A fitted model's guesses for materials that may not exist:

We ran ML-r2SCAN+rVV10 on a-Zr0.53Hf0.44Al0.03Ox (remark: a learned potential made the glass) and found that its mean number of nearest neighbours around a cation is 6.45.